README: all listed values are machine-learned estimates of what the stated method would give and should not be cited as calculations or measurements. Some random noise has been added.

Property: E_bind (> 0 is attractive) for neutral defects; system: Au on Si's site next to Br on Si's site in zinc-blende SiGe (F-43m, an ordered alloy); ML-predicted HSE value: about 1.4 eV.
Entry for the AlSeV complex in diamond-cubic Ge (Fd-3m): ML-predicted HSE total binding energy (fully separated minus clustered, neutral charge states throughout) = about 3.07 eV.
With ML-predicted HSE, the trapping energy (energy released when the neutral cluster binds one more neutral interstitial) for an interstitial B atom attached to a vacant site bordered by four Mg in substitutional positions in diamond cubic Si (Fd3̄m) is 4.0 eV.
ML-predicted HSE puts the complex binding energy (neutral defects, isolated defects minus complex) for a selenium-on-silicon substitution complexed with a platinum-on-germanium substitution (Se<sub>Si</sub>–Pt<sub>Ge</sub>) in zincblende SiGe (an ordered alloy) at 1.8 eV.
The ML-predicted HSE value of the Eb (neutral defects, energy cost of separating the pair) for interstitial Li next to interstitial N in diamond cubic Si (Fd-3m) is 1.19 eV.
For the binding energy of the complex (isolated defects minus complex) for neutral pair from neutral constituents for an iron-on-silicon substitution complexed with a vanadium interstitial defect in zinc blende SiGe (alloy in an ordered configuration), the ML-predicted HSE value is 2.4 eV.
This section concerns Ag on Si's site next to F on Ge's site in zinc-blende SiGe (F-43m, an ordered alloy), whose binding energy Eb for neutral pair from neutral constituents (energy released on pairing) in ML-predicted HSE is 2.53 eV.
The ML-predicted HSE functional places the binding energy of the complex (neutral defects, energy cost of separating the pair) for a P substitutional paired with an interstitial Pd atom (P_Si–Pd_i) in diamond cubic silicon at 0.6 eV.
Using ML-predicted HSE, we find that the binding energy of the complex (neutral pair from neutral constituents, energy cost of separating the pair) for a Cd–Ti defect pair (Cd<sub>Si</sub>–Ti<sub>i</sub>) in Si (silicon) is 1.8 eV.
[ML-predicted HSE] The total neutral-cluster binding energy for the dopant-decorated vacancy Se2Ga2V in diamond-cubic Ge (Fd-3m) is 5.5 eV.
Q: What is the ML-predicted HSE incremental interstitial binding energy for the S interstitial bound to a cluster of one Sb substituted next to a vacancy in α-Ge (remark: all defects neutral)? A: 2.9 eV.
